| crystal | method | remark | n-SBH [eV] |
|---|---|---|---|
| La3In/GaN(000-1) metal-semiconductor junction | ML-r²SCAN with HSE06 band edges | this method failed a lab check | 0.7 |
| InBi/4H-SiC(0001) metal-semiconductor junction | ML-r²SCAN with HSE06 band edges | this method failed a lab check | 1.3 |
| Ti3Pd5/BeTe(110) metal-semiconductor junction | ML-r²SCAN with HSE06 band edges | this method failed a lab check | 1.6 |
| Hf/c-BN(001) metal-semiconductor junction | ML-r²SCAN with HSE06 band edges | this method failed a lab check | 3.2 |